{"formula": "interface of In0.75Ga0.25As with In0.125Al0.875As0.125Sb0.875, strained to InAs (001)", "xc": "ML-HSE06 with spin–orbit coupling", "remark": "this method failed a lab check", "valence band offset E_v(In0.75Ga0.25As) − E_v(In0.125Al0.875As0.125Sb0.875) [eV]": -0.15}
{"formula": "Zn0.5Mg0.5S0.625Se0.375/GaAs0.8125P0.1875 on GaAs(001)", "xc": "ML-HSE06 with spin–orbit coupling", "remark": "this method failed a lab check", "valence band offset E_v(Zn0.5Mg0.5S0.625Se0.375) − E_v(GaAs0.8125P0.1875) [eV]": -1.64}
{"formula": "Al0.625Ga0.375As0.5P0.375Sb0.125/Si0.53125Ge0.46875 on Si0.5Ge0.5(001)", "xc": "ML-HSE06 with spin–orbit coupling", "remark": "this method failed a lab check", "valence band offset E_v(Al0.625Ga0.375As0.5P0.375Sb0.125) − E_v(Si0.53125Ge0.46875) [eV]": -0.29}
{"formula": "interface of GaAs0.6875P0.3125 with In0.5Ga0.5P, strained to GaAs (001)", "xc": "ML-HSE06 with spin–orbit coupling", "remark": "this method failed a lab check", "valence band offset E_v(GaAs0.6875P0.3125) − E_v(In0.5Ga0.5P) [eV]": 0.38}
{"formula": "In0.625Al0.375P/In0.25Ga0.75As on InP(110)", "xc": "ML-HSE06 with spin–orbit coupling", "remark": "this method failed a lab check", "valence band offset E_v(In0.625Al0.375P) − E_v(In0.25Ga0.75As) [eV]": -0.59}
{"formula": "interface of gallium phosphide with In0.1875Al0.375Ga0.4375P, strained to AlP (001)", "xc": "ML-HSE06 with spin–orbit coupling", "remark": "this method failed a lab check", "valence band offset E_v(GaP) − E_v(In0.1875Al0.375Ga0.4375P) [eV]": 0.16}
{"formula": "interface of Zn0.25Cd0.5Mg0.25Se with In0.5Al0.5As, strained to Zn0.625Cd0.375Se (001)", "xc": "ML-HSE06 with spin–orbit coupling", "remark": "this method failed a lab check", "valence band offset E_v(Zn0.25Cd0.5Mg0.25Se) − E_v(In0.5Al0.5As) [eV]": -0.80}
{"formula": "interface of Hg0.6875Zn0.3125S0.1875Se0.8125 with gallium antimonide, strained to In0.375Al0.625P (001)", "xc": "ML-HSE06 with spin–orbit coupling", "remark": "this method failed a lab check", "valence band offset E_v(Hg0.6875Zn0.3125S0.1875Se0.8125) − E_v(GaSb) [eV]": -1.19}
{"formula": "interface of In0.6875Al0.3125As with gallium antimonide, strained to InP (001)", "xc": "ML-HSE06 with spin–orbit coupling", "remark": "this method failed a lab check", "valence band offset E_v(In0.6875Al0.3125As) − E_v(GaSb) [eV]": -0.97}
{"formula": "interface of Al0.75Ga0.25As0.875P0.125 with MgS0.6875Se0.3125, strained to Ge (110)", "xc": "ML-HSE06 with spin–orbit coupling", "remark": "this method failed a lab check", "valence band offset E_v(Al0.75Ga0.25As0.875P0.125) − E_v(MgS0.6875Se0.3125) [eV]": 2.01}
{"formula": "interface of gallium nitride with In0.3125Al0.6875N, strained to In0.375Al0.625N (0001)", "xc": "ML-HSE06 with spin–orbit coupling", "remark": "this method failed a lab check", "valence band offset E_v(GaN) − E_v(In0.3125Al0.6875N) [eV]": 0.21}
{"formula": "interface of InAs0.875Sb0.125 with In0.5Al0.125Ga0.375As, strained to InAs (001)", "xc": "ML-HSE06 with spin–orbit coupling", "remark": "this method failed a lab check", "valence band offset E_v(InAs0.875Sb0.125) − E_v(In0.5Al0.125Ga0.375As) [eV]": 0.07}
{"formula": "interface of GaAs0.625P0.375 with Hg0.5625Zn0.3125Cd0.125S, strained to GaAs (001)", "xc": "ML-HSE06 with spin–orbit coupling", "remark": "this method failed a lab check", "valence band offset E_v(GaAs0.625P0.375) − E_v(Hg0.5625Zn0.3125Cd0.125S) [eV]": 0.75}
{"formula": "interface of In0.25Al0.5625Ga0.1875As with GaAs0.5P0.5, strained to GaAs (110)", "xc": "ML-HSE06 with spin–orbit coupling", "remark": "this method failed a lab check", "valence band offset E_v(In0.25Al0.5625Ga0.1875As) − E_v(GaAs0.5P0.5) [eV]": -0.02}
{"formula": "interface of InAs0.9375Sb0.0625 with In0.3125Al0.6875P0.5625Sb0.4375, strained to In0.75Al0.25As (001)", "xc": "ML-HSE06 with spin–orbit coupling", "remark": "this method failed a lab check", "valence band offset E_v(InAs0.9375Sb0.0625) − E_v(In0.3125Al0.6875P0.5625Sb0.4375) [eV]": 0.16}
{"formula": "interface of Al0.625Ga0.375N with In0.125Al0.5Ga0.375N, strained to Al0.1875Ga0.8125N (10−10)", "xc": "ML-HSE06 with spin–orbit coupling", "remark": "this method failed a lab check", "valence band offset E_v(Al0.625Ga0.375N) − E_v(In0.125Al0.5Ga0.375N) [eV]": -0.22}